{"formula": "Hf5Te6S4", "sg": "Fmm2", "xc": "ML-DFT-r2SCAN", "intrinsic resistivity at 300 K [micro-ohm cm]": 85}
{"formula": "Y3MgGa", "sg": "Cmcm", "xc": "ML-PBEsol+SOC", "intrinsic resistivity at 300 K [micro-ohm cm]": 92}